Values estimated by a neural network for real and hypothetical materials (not first-principles results):

When a (001)-oriented Pt3Bi4Te2 surface [C2/m, #12] is calculated with ML-r2SCAN+D4, the work function is 4.24 eV. We ran ML-r2SCAN+rVV10 on cubic chromium nitride (100) grown on rhombohedral thallium bismuth sulfide (0001) (remark: this method failed a lab check) and found that its work of separation is 0.44 J/m². When a dilute Si dopant in Re [P63/mmc, #194] is calculated with ML-r²SCAN, the heat of solution from its element is 0.02 eV. When a gadolinium diboride/SiGe(001) stack is calculated with ML-r2SCAN with HSE06 band edges (remark: this method failed a lab check; 4f levels left out), the electron barrier is 0.49 eV.